Predictions of a model fitted to DFT for real and hypothetical materials (not first-principles results):

amorphous 93SiO2·3.7Ta2O5·3.2Al2O3
functional: an ML model of a learned potential
density (d): 2.54 g/cc

amorphous Ge25S75
functional: an ML model of a learned potential
density (d): 2.27 g/cc

amorphous Si0.8Y0.11Sc0.09O1.2N0.467
functional: an ML model of a learned potential
density (d): 2.94 g/cc

amorphous As56S44
functional: an ML model of a learned potential
density (d): 3.37 g/cc

amorphous Ge33Ga7S47Se13
functional: an ML model of a learned potential
density (d): 3.47 g/cc

amorphous Si0.55Sc0.42Y0.03O1.142N0.422
functional: an ML model of a learned potential
density (d): 3.18 g/cc

amorphous S63Sc37 oxynitride with 38% N
functional: an ML model of a learned potential
density (d): 3.50 g/cc

amorphous Ge13Sb17Se70
functional: an ML model of a learned potential
density (d): 4.56 g/cc

amorphous 77.3MgO·10.5Al2O3·7.7TiO2·4.4TeO2
functional: an ML model of a learned potential
density (d): 3.18 g/cc

amorphous Ge28As19Se53
functional: an ML model of a learned potential
density (d): 4.31 g/cc

amorphous Ga12Ge41Sb7S40
functional: an ML model of a learned potential
density (d): 4.04 g/cc

amorphous 52.7SiO2·39.8SrO·7.5Al2O3
functional: an ML model of a learned potential
density (d): 3.27 g/cc